crystal & space group & method & average acoustic velocity [km/s] \\
\hline
Y$_{12}$Ti$_{3}$SbTe$_{6}$Se$_{2}$ & Pmmn & ML-r2SCAN+rVV10 & 2.96 \\